Estimates, from a fitted model

Columns: ML-estimated band gap energy [electron volts]; ML-estimated shear modulus [GPa]; ML-estimated thermal conductivity [W/(m K)]; ML-estimated volume per atom [Å³]
CsCu0.03Ag1.97TeS6 = 2.03 10.7 0.421 26.3
As1 Mn1 O3 = 3.54 35.7 3.07 13.13
Li1.5Cu0.5B2S5 = 2.02 15.4 2.60 17.60
Zn0.95S0.9Ga0.1P0.05 = 2.83 33.2 4.46 19.77
Fe1 Ho2 O6 Sc1 = 2.39 81 3.58 11.86
Be3Al2Ge0.01Si5.99O18 = 8.92 77 10.1 11.66
Ca5Co3O9F = 1.73 59 2.79 11.76
Bi1 O8 Rb1 S3 (space group #148) = 3.47 16.1 1.08 15.78
Ba1.9Sr0.1Zn2Sb2O = 0.74 27.0 1.11 26.0
Rh(SiP)3 = 1.68 84 12.9 16.44
H4 K2 O6 Ru1 = 1.90 10.5 1.53 12.80
GaSb0.71As0.29 = 0.67 37.1 11.1 26.6
KIn0.05B2.95P2S10 (space group #88) = 3.37 10.2 1.87 22.3
Ca1 Cd1 O4 = 4.01 40.8 2.87 12.77
Bi2Tb0.04Gd0.96O4Cl = 2.35 36.8 1.89 16.79
AgNdSiO4 (space group Pna21) = 3.85 43.1 1.42 13.24
Cu2ZnSn0.05Ge0.95S4 = 2.08 34.3 3.43 18.83
Br15 Cr1 Dy3 Hg6 Sb3 = 1.71 9.6 0.448 31.7
Fe2 Mg2 O5 S2 Te1 = 1.96 34.5 2.15 15.50
Mn1 O12 V4 (space group #2) = 1.44 30.5 2.47 13.79
K2.97Li0.03Ta2AsS11 = 2.20 11.2 0.97 24.7
Nd1 P1 Te1 Zn1 = 1.02 33.1 1.56 24.9
Na3Al0.9Fe0.1P2O8 = 4.75 32.4 2.06 11.96
Zn0.8Mg0.2N2C2S2 = 4.24 8.3 2.43 19.24
Cs0.95Rb0.05LaGeS4 = 3.53 12.8 0.90 28.4
RbInTe2 = 1.88 11.0 0.94 36.9
BP0.99N0.01O4 = 9.08 57 15.9 10.43
La4Zn6Ge3S6 = 1.06 39.7 9.3 20.9
Co6 Ga32 S21 = 1.42 36.5 2.51 18.41
Eu1 Fe2 In1 O5 = 1.65 56 4.14 12.33
Sr0.297Ca0.693Pd0.08Se2 = 1.45 20.1 1.09 26.0
LiIn0.2Ga0.8S2 = 3.72 21.6 4.54 20.4